PdS2 monolayer/WSi2(110) by ML-r2SCAN+rVV10 -> work of separation without relaxation 1.9 J/m²
WSSe monolayer (Se side down)/NiSi2(110) by ML-r2SCAN+rVV10 -> work of separation without relaxation 0.4 J/m²
Bi2Se3 monolayer/TaC(100) by ML-r2SCAN+rVV10 -> work of separation without relaxation 0.7 J/m²
MoSe2 monolayer/Pd(110) by ML-r2SCAN+rVV10 -> work of separation without relaxation 1.5 J/m²
WS2 monolayer/Ti3C2Cl2 by ML-r2SCAN+rVV10 -> work of separation without relaxation 0.3 J/m²
Sb2Te3 monolayer/NiAl(110) by ML-r2SCAN+rVV10 -> work of separation without relaxation 1.0 J/m²
arsenene monolayer/Pb(111) by ML-r2SCAN+rVV10 -> work of separation without relaxation 0.4 J/m²
monolayer MoSSe (S side down) on Nb(110) by ML-r2SCAN+rVV10 -> work of separation without relaxation 2.2 J/m²
MoSe2 monolayer/AuAl2(111) by ML-r2SCAN+rVV10 -> work of separation without relaxation 0.6 J/m²
WSe2 monolayer/Ti(10-10) by ML-r2SCAN+rVV10 -> work of separation without relaxation 1.9 J/m²
monolayer MoS2 on In(001) by ML-r2SCAN+rVV10 -> work of separation without relaxation 0.4 J/m²
monolayer PtTe2 on In(101) by ML-r2SCAN+rVV10 -> work of separation without relaxation 0.6 J/m²
HfS2 monolayer/Zn(10-10) by ML-r2SCAN+rVV10 -> work of separation without relaxation 0.4 J/m²
WSi2N4 monolayer/TaN(100) by ML-r2SCAN+rVV10 -> work of separation without relaxation 0.8 J/m²
arsenene monolayer/Ni(100) by ML-r2SCAN+rVV10 -> work of separation without relaxation 2.1 J/m²
ZrSe2 monolayer/TiTe2 by ML-r2SCAN+rVV10 -> work of separation without relaxation 0.3 J/m²
GaSe monolayer/CoSi2(111) by ML-r2SCAN+rVV10 -> work of separation without relaxation 0.3 J/m²
h-BN monolayer/Ru(11-20) by ML-r2SCAN+rVV10 -> work of separation without relaxation 1.2 J/m²
α-In2Se3 monolayer (octahedral In down)/Hf(0001) by ML-r2SCAN+rVV10 -> work of separation without relaxation 6.1 J/m²
MoS2 monolayer/NbS2 by ML-r2SCAN+rVV10 -> work of separation without relaxation 0.3 J/m²
antimonene monolayer/Ru(11-20) by ML-r2SCAN+rVV10 -> work of separation without relaxation 4.7 J/m²
h-BN monolayer/Ni(100) by ML-r2SCAN+rVV10 -> work of separation without relaxation 0.8 J/m²
monolayer MoTe2 on Bi(01-12) by ML-r2SCAN+rVV10 -> work of separation without relaxation 0.4 J/m²
MoTe2 monolayer/MoSi2(110) by ML-r2SCAN+rVV10 -> work of separation without relaxation 0.9 J/m²
monolayer WSi2N4 on V(110) by ML-r2SCAN+rVV10 -> work of separation without relaxation 1.1 J/m²
monolayer PtTe2 on RuAl(110) by ML-r2SCAN+rVV10 -> work of separation without relaxation 1.9 J/m²
monolayer Bi2Te3 on TiS2 by ML-r2SCAN+rVV10 -> work of separation without relaxation 0.3 J/m²
PtS2 monolayer/Nb2CS2 by ML-r2SCAN+rVV10 -> work of separation without relaxation 0.3 J/m²
PdSe2 monolayer/Fe(110) by ML-r2SCAN+rVV10 -> work of separation without relaxation 3.8 J/m²
HfS2 monolayer/NiTe2 by ML-r2SCAN+rVV10 -> work of separation without relaxation 0.3 J/m²
SnSe monolayer/NbS2 by ML-r2SCAN+rVV10 -> work of separation without relaxation 0.5 J/m²
monolayer HfSe2 on TaN(110) by ML-r2SCAN+rVV10 -> work of separation without relaxation 1.6 J/m²